ML estimates for real and hypothetical materials (not first-principles results)

Task: estimate the ML-r2SCAN meta-GGA result for Mg3SeS4 [Pm-3m].
Answer: predicted VBM–CBM gap 0.07 eV

Q: What does ML-GGA-PBEsol give for HoPdCr [P-62m] (remark: 4f levels left out)?
A: The predicted VBM–CBM gap is 0.00 eV.